# A fitted model's guesses

CsMn3FeO8 (Cm) by ML-r²SCAN+U → hole mass 7.3 m_e
Cu2ScAlTe4 (I-4), Zr on Al's site by ML-r²SCAN+rVV10 with HSE06 band edges (remark: further charges may be stable) → transition level above valence band (0/-1) 1.59 eV
fcc Cu(111) on top of tetragonal In2S3(001) by ML-r²SCAN+rVV10 (remark: this method failed a lab check) → work of separation 1.17 J/m²
Cu69N31 glass by ML-r²SCAN (remark: a learned potential made the glass) → formation energy 0.45 eV/atom
ScVCrRu (F-43m, #216) by ML-r²SCAN → predicted band gap 0.00 eV
NbSe(AsSe4) (Pnma, #62) by ML-HSE → predicted band gap 0.92 eV
CaIn2Sb2 (P63/mmc) by ML-r²SCAN+rVV10 → predicted band gap 0.00 eV
face-centered cubic Au(111) on top of orthorhombic Li2PdO2(001) by ML-r²SCAN+rVV10 (remark: this method failed a lab check) → work of separation 0.78 J/m²
Fe8NH (P4/mmm, #123), neutral N-site vacancy (VN), nitrogen chemical potential at its upper limit by ML-r²SCAN → defect formation energy 1.12 eV
Au (Fm-3m), dilute Al solute by ML-r²SCAN → heat of solution from its element -0.82 eV
Fr2SeBrCl3 (I4/mmm, #139) by ML-r²SCAN+rVV10 → mean electron mass 0.81 m_e
C14H6CaCuN2O8 (P2_1/c, #14), 300 K by ML-r²SCAN+U → isotopically pure lattice thermal conductivity 1.67 W/(m K)